Estimated by a model fitted to DFT

| crystal | functional | remark | work of separation [J/m²] |
|---|---|---|---|
| P63/mmc Cr2AlC(0001) on Pnnm OsP2(010) | ML-predicted r²SCAN+rVV10 | this method failed a lab check: work of separation | 5.12 |